These calculated values have been blurred a little, so none is exact

formula	case	theory	remark	energy of the +7/+5 transition above the valence band top [eV]
polar orthorhombic HfO2	C on O's site next to F on O's site	approximate HSE06	the host may rearrange around C_O–F_O(+7); C_O–F_O(+7) may not be converged; the host may rearrange around C_O–F_O(+5); C_O–F_O(+5) may not be converged	2.25